A fitted model's guesses (not simulated directly):

| Crystal | Theory | Remark | Result |
|---|---|---|---|
| orthorhombic GdGaO<sub>3</sub>(001)/tetragonal InGaP<sub>2</sub>(100) [zincblende (110)] heterointerface | ML-r2SCAN+rVV10 with HSE06 band edges | 4f levels left out | valence band offset (GdGaO<sub>3</sub> relative to InGaP<sub>2</sub>) -2.72 eV |
| rhombohedral RbHoSe<sub>2</sub>(10-11)/orthorhombic YScO<sub>3</sub>(001) heterointerface, coincidence cell 2 | ML-r2SCAN+rVV10 with HSE06 band edges | 4f levels left out | valence band offset (RbHoSe<sub>2</sub> relative to YScO<sub>3</sub>) 1.48 eV |
| orthorhombic Zn<sub>2</sub>SnO<sub>4</sub>(101) [spinel (111)]/cubic GaSb(110) heterointerface, coincidence cell 3 | ML-r2SCAN+rVV10 with HSE06 band edges | - | valence band offset (Zn<sub>2</sub>SnO<sub>4</sub> relative to GaSb) -2.53 eV |
| cubic K<sub>2</sub>Pt(110)/rhombohedral Bi<sub>2</sub>Te<sub>2</sub>Se(0001) heterointerface | ML-r2SCAN+rVV10 with HSE06 band edges | - | valence band offset (K<sub>2</sub>Pt relative to Bi<sub>2</sub>Te<sub>2</sub>Se) 0.32 eV |
| tetragonal La<sub>2</sub>O<sub>2</sub>Te(101)/cubic InAs(111)A heterointerface | ML-r2SCAN+rVV10 with HSE06 band edges | - | valence band offset (La<sub>2</sub>O<sub>2</sub>Te relative to InAs) -0.53 eV |
| tetragonal MgF<sub>2</sub>(110)/orthorhombic BaSiO<sub>3</sub>(001) heterointerface, coincidence cell 2 | ML-r2SCAN+rVV10 with HSE06 band edges | - | valence band offset (MgF<sub>2</sub> relative to BaSiO<sub>3</sub>) -3.01 eV |
| Fm-3m Li2Se(110) on C2/c YNbO4(010) | ML-r2SCAN+rVV10 with HSE06 band edges | - | valence band offset (Li<sub>2</sub>Se relative to YNbO<sub>4</sub>) 2.81 eV |
| cubic KF(100)/orthorhombic Zn<sub>2</sub>SnO<sub>4</sub>(100) [spinel (110)] heterointerface, coincidence cell 2 | ML-r2SCAN+rVV10 with HSE06 band edges | - | valence band offset (KF relative to Zn<sub>2</sub>SnO<sub>4</sub>) -2.77 eV |